Predictions of a model fitted to DFT for materials that may not exist (not first-principles results).

ML-DFT (r2SCAN) run on crystalline Ta3HfN4 on top of HfSiO4, with 7 O/nm² at the interface (remark: a learned potential made the glass; this method failed a lab check) finished: effective gate work function φm,eff = 5.14 eV